Estimates, from a fitted model

For each compound: ML-estimated average atomic volume [Å³]; ML-estimated fusion temperature [kelvin]
TaGeRh = 15.29, 1967
monoclinic Eu2PbO4 (europium lead oxide) (P21/c) = 15.96, 1859
NaBa3SbO6 = 16.41, 1867
Li2SiCO4 = 10.28, 1116
Ca3Lu6In2Ge3O21 = 12.92, 2044
K5Sb3O3F14 = 16.21, 877
Ba10P3Zn = 44.8, 929
Na4CuMo3S12 (sodium copper molybdenum sulfide) = 23.3, 860
AlMnCCl4O = 24.9, 612
MnNa2Si2Se6 = 25.7, 931
hexagonal Zr-Ir-In compound ZrIrIn (P-62m) = 18.96, 1936
CsCu3P3O8F6 = 13.82, 907
La-Pd-Al compound LaPdAl = 21.9, 1397
NdFe4B (neodymium iron boride) = 13.54, 1550
Nb2Hg3WO7Cl6 = 19.52, 861
Cd-Ta compound Cd3Ta = 19.39, 1298
Gd7LaO12 (I212121) = 15.94, 2504
MnInGe2 (manganese indium germanide) = 18.60, 907
monoclinic LiScAs2H2O8 (Cc) = 11.47, 1060
Eu2NiO4 (europium nickel oxide) = 12.73, 1904
monoclinic TlSb2S4Cl (C2/m) = 25.8, 760
CrGeFe2 = 11.76, 1579
LaGe3 (lanthanum germanide) = 21.6, 1374
Tl3In2Cl9 (thallium indium chloride) = 28.7, 649